{"compound": "Mo3Si on amorphous HfO2", "method": "ML-DFT (r2SCAN)", "remark": "a learned potential made the glass; this method failed a lab check", "effective work function [eV]": 3.9}